Surrogate-model predictions

1. wurtzite GaN, Cu at an interstitial site complexed with Al on the Ga site: ML-estimated hybrid DFT (HSE06) E_bind ((Al_Ga-Cu_i)⁻¹ from Al_Ga⁰ + Cu_i⁻¹, positive if bound) 0.14 eV
2. ordered Hf0.5Zr0.5O2 (No. 7), Ta on the Hf site complexed with C on the Hf site, ordered alloy: ML-predicted hybrid DFT (HSE06) E_bind ((C_Hf-Ta_Hf)⁺² from C_Hf⁺¹ + Ta_Hf⁺¹, positive if bound) 0.36 eV
3. InGaZnO4 (No. 10), P on the Ga site complexed with F on the O site, ordered alloy: surrogate hybrid DFT (HSE06) E_bind (neutral pair from neutral constituents, positive if bound) 0.43 eV
4. diamond cubic Si (Fd-3m), interstitial Cu next to interstitial vanadium (V, which isn't a vacancy): ML-estimated hybrid DFT (HSE06) E_bind (Fermi level at the valence band maximum, positive if bound) -0.34 eV
5. 4H-SiC, vanadium on the C site complexed with B on the C site: ML-hybrid DFT (HSE06) E_bind ((B_C-vanadium_C)⁰ from B_C⁻¹ + vanadium_C⁺¹, positive if bound) 0.73 eV
6. alpha-Al2O3 (R-3c), Fe on Al's site next to Li on Al's site: estimated hybrid DFT (HSE06) E_bind ((Fe_Al-Li_Al)⁺³ from Fe_Al⁺² + Li_Al⁺¹, positive if bound) -0.13 eV
7. monoclinic HfO2, Fe at an interstitial site complexed with Al on the Hf site: surrogate hybrid DFT (HSE06) E_bind ((Al_Hf-Fe_i)⁺³ from Al_Hf⁰ + Fe_i⁺³, positive if bound) 1.98 eV